Estimated by a model fitted to DFT

| Compound | Functional | Remark | Work of separation W_sep [J m⁻²] |
|---|---|---|---|
| NbO(100) grown on FePt(101) | ML-predicted r²SCAN+rVV10 | - | 3.9 |
| InNbO4(010) grown on Cs2O(0001) | ML-predicted r²SCAN+rVV10 | - | 0.4 |
| Pm-3m FeRh(100) on R-3m RbErS2(10-14) | ML-predicted r²SCAN+rVV10 | this method failed a lab check: work of separation | 1.5 |
| Ni2Si(001) grown on TaMoN(001) | ML-predicted r²SCAN+rVV10 | - | 2.3 |